Estimated by a model fitted to DFT

ML-r2SCAN+rVV10 predicts that trigonal Co₂AlSi₂ (112̄0)/tetragonal AgInS₂ (110) (remark: this method failed a lab check: work of separation) has a work of separation of 1.38 J/m2.
ML-r2SCAN+rVV10 predicts that rock-salt TbTe (100)/tetragonal YSi₂ (001) has a work of separation of 1.05 J/m2.
ML-r2SCAN+rVV10 predicts that Fm-3m Na2Se(110) on I-43m Li3NbO4(110) has a work of separation of 0.77 J/m2.
ML-r2SCAN+rVV10 gives Sr-ended SrHfO₃ (010) covered by Co (0001) (remark: this method failed a lab check: a work of adhesion's change between two substrates) a work of separation of 1.27 J/m2.
ML-r2SCAN+rVV10 predicts that Pm-3m TbHg(110) on Fddd RuAl2(101) (remark: this method failed a lab check: work of separation) has a work of separation of 2.47 J/m2.
ML-r2SCAN+rVV10 gives Fd-3m PrMg2(100) on I41md TaP(001) a work of separation of 3.25 J/m2.
ML-r2SCAN+rVV10 predicts that P-6m2 WC(10-10) on P-6m2 WN(10-10) has a work of separation of 3.54 J/m2.
ML-r2SCAN+rVV10 predicts that Fm-3m NdSb(100) on I4/mmm ZrAl3(001) has a work of separation of 1.43 J/m2.
ML-r2SCAN+rVV10 gives fluorite-type PrH₂ (110)/cubic TiC (100) a work of separation of 1.6 J/m2.
ML-r2SCAN+rVV10 predicts that rhombohedral AgScO₂ (011̄2)/wurtz-kesterite Ag₂ZnSiS₄ (010) has a work of separation of 0.87 J/m2.
ML-r2SCAN+rVV10 predicts that orthorhombic PdSi (101)/tetragonal SrS₂ (001) (remark: this method failed a lab check: work of separation) has a work of separation of 1.45 J/m2.
ML-r2SCAN+rVV10 gives L12 VRh₃ (100)/orthorhombic LiC (011) (remark: this method failed a lab check: work of separation) a work of separation of 2.03 J/m2.